| crystal | space group | functional | valence band maximum below the vacuum level [eV] |
|---|---|---|---|
| K7ZnBi2Te3As(111) | Fdd2, No. 43 | ML-r2SCAN+rVV10 | 3.01 |